Properties predicted by machine learning for materials that may not exist (not simulated directly).

We ran ML-r2SCAN+U on NaMn3(HPO4)2(PO4) in P1 and found that its hole mass is 12.0 m_e.

When Cs15Ca16RhI16Br32 in P1 is calculated with ML-r2SCAN meta-GGA, the hole mass is 26.0 m_e.